Machine-learning estimates, not calculations

When the nickel antimonide (10-11) (P63/mmc)/potassium magnesium fluoride (100) (Pm-3m) interface is calculated with surrogate r²SCAN+rVV10 (remark: this method failed a lab check: work of separation), the work of separation is 0.67 J/m².

We ran surrogate r²SCAN+rVV10 on the Zr3AlN(001) (Cmcm)/silicon disulfide (110) (Ibam) interface (remark: this method failed a lab check: work of separation) and found that its work of separation is 1.81 J/m².

We ran surrogate r²SCAN+rVV10 on the Nb4O5(100) (P42/nmc)/cadmium sulfide (110) (F-43m) interface (remark: this method failed a lab check: work of separation) and found that its work of separation is 1.87 J/m².

When the niobium digermanide (10-11) (P6222)/LaCu2(0001) (P6/mmm) interface is calculated with surrogate r²SCAN+rVV10, the work of separation is 2.77 J/m².

We ran surrogate r²SCAN+rVV10 on the tantalum(100) (Im-3m)/zinc metastannate (11-20) (R3c) interface (remark: this method failed a lab check: work of separation) and found that its work of separation is 3.88 J/m².

When the hafnium diboride (11-20) (P6/mmm)/iridium monosilicide (011) (Pnma) interface is calculated with surrogate r²SCAN+rVV10, the work of separation is 4.86 J/m².

When F-43m GaN(100) on Fm-3m KBr(100) is calculated with surrogate r²SCAN+rVV10, the work of separation is 0.96 J/m².

When the Sb2Te(0001) (P-3m1)/KDyS2(10-11) (R-3m) interface is calculated with surrogate r²SCAN+rVV10 (remark: this method failed a lab check: work of separation), the work of separation is 0.27 J/m².

When the silver(001)/zinc aluminate (001) (spinel structure) interface is calculated with surrogate r²SCAN+rVV10 (remark: this method failed a lab check: a work of adhesion's change between two substrates), the work of separation is 0.81 J/m².

We ran surrogate r²SCAN+rVV10 on I4/m Nb4N5(001) on P21/c Pt5Se4(001) and found that its work of separation is 1.44 J/m².

We ran surrogate r²SCAN+rVV10 on the platinum(100) (Fm-3m)/calcium pyrovanadate (001) (P-1) interface (remark: this method failed a lab check: work of separation) and found that its work of separation is 1.01 J/m².

We ran surrogate r²SCAN+rVV10 on the Co2Al9(101) (P21/c)/dimolybdenum carbide (101) (Pbcn) interface and found that its work of separation is 3.72 J/m².

We ran surrogate r²SCAN+rVV10 on the tungsten monoboride (001) (I41/amd)/Cu2HgSiTe4(001) (I-42m) interface (remark: this method failed a lab check: work of separation) and found that its work of separation is 1.34 J/m².

We ran surrogate r²SCAN+rVV10 on the manganese aluminum (001) (P4/mmm)/niobium nitride (100) (Fm-3m) interface and found that its work of separation is 2.89 J/m².

When the lead(100) (Fm-3m)/Si2CN4(100) (Aea2) interface is calculated with surrogate r²SCAN+rVV10 (remark: this method failed a lab check: work of separation), the work of separation is 0.62 J/m².

When the Ir3Si4(100) (Pnma)/ruthenium(10-10) (P63/mmc) interface is calculated with surrogate r²SCAN+rVV10, the work of separation is 4.59 J/m².

We ran surrogate r²SCAN+rVV10 on the tungsten carbide (10-10) (P-6m2)/lead selenide (111) (Fm-3m) interface (remark: this method failed a lab check: work of separation) and found that its work of separation is 0.98 J/m².

When the HfPdSn(110) (F-43m)/beryllium oxide (11-20) (P63mc) interface is calculated with surrogate r²SCAN+rVV10, the work of separation is 0.92 J/m².

We ran surrogate r²SCAN+rVV10 on the YMg(100) (Pm-3m)/cadmium selenide (110) (F-43m) interface (remark: this method failed a lab check: work of separation) and found that its work of separation is 2.49 J/m².

When the YbPd(111) (Pm-3m)/barium hexafluoronickelate(IV) (11-20) (R-3m) interface is calculated with surrogate r²SCAN+rVV10 (remark: this method failed a lab check: work of separation), the work of separation is 4.72 J/m².

When the BaAg5(0001) (P6/mmm)/TlAgTe(001) (Pnma) interface is calculated with surrogate r²SCAN+rVV10 (remark: this method failed a lab check: work of separation), the work of separation is 1.2 J/m².

We ran surrogate r²SCAN+rVV10 on the trinickel diselenide (10-11) (R32)/Sr3P4(100) (Fdd2) interface (remark: this method failed a lab check: work of separation) and found that its work of separation is 1.17 J/m².

We ran surrogate r²SCAN+rVV10 on I4/mmm ZrH2(101) on I-4 Ni3P(100) and found that its work of separation is 2.81 J/m².

When the calcium(111) (Fm-3m)/magnesium silicon arsenide (110) (I-42d) interface is calculated with surrogate r²SCAN+rVV10 (remark: this method failed a lab check: work of separation), the work of separation is 1.76 J/m².

When the holmium monosulfide (100) (Fm-3m)/chromium tetraboride (100) (Pnnm) interface is calculated with surrogate r²SCAN+rVV10, the work of separation is 2.97 J/m².

When the silver(111)/hafnium disilicide (111) (C49 structure) interface is calculated with surrogate r²SCAN+rVV10 (remark: this method has passed no lab check, and failed one on pairs that react), the work of separation is 2 J/m².

When the cobalt(10-10) (P63/mmc)/Bi2Al4O9(100) (Pbam) interface is calculated with surrogate r²SCAN+rVV10 (remark: this method failed a lab check: work of separation), the work of separation is 0.56 J/m².

We ran surrogate r²SCAN+rVV10 on P63/mmc MoTe2(0001) on I41/a NbO2(100) and found that its work of separation is 0.26 J/m².

When the boron nitride (100) (F-43m)/hafnium oxide (100) (P42/nmc) interface is calculated with surrogate r²SCAN+rVV10, the work of separation is 3.77 J/m².

We ran surrogate r²SCAN+rVV10 on the Cu3Al(100) (Pmmn)/barium magnesium niobate (11-20) (P-3m1) interface (remark: this method failed a lab check: work of separation) and found that its work of separation is 1.12 J/m².

We ran surrogate r²SCAN+rVV10 on the LaMg2(111) (Fd-3m)/indium monosulfide (101) (Pnnm) interface (remark: this method failed a lab check: work of separation) and found that its work of separation is 2.31 J/m².

We ran surrogate r²SCAN+rVV10 on the technetium(10-10) (P63/mmc)/Ta2Ni(110) (I4/mcm) interface and found that its work of separation is 5.87 J/m².